Task: estimate the ML-hybrid DFT (HSE06) result for tetragonal lithium protactinium tantalum oxide (LiPa2TaO8) (P-42m, #111).
Answer: estimated band gap 4.40 eV